Calculated results with some random noise added

We ran approximate HSE06 hybrid DFT on the Al_Ge defect in α-quartz germanium(IV) oxide and found that its trap depth E_c − E_t (0/+1) is 5.14 eV. We ran approximate HSE06 hybrid DFT on N on O's site next to Na on Cu's site in Cu2O [Pn-3m] and found that its trap depth E_c − E_t (−1/0) is 0.71 eV. When a Mg_Ga-Mn_Ga pair in wurtzite gallium mononitride is calculated with approximate HSE06 hybrid DFT, the trap depth E_c − E_t (−1/0) is 1.51 eV. When the Cd_Al defect in w-aluminium nitride is calculated with approximate HSE06 hybrid DFT, the trap depth E_c − E_t (0/+1) is 5.46 eV.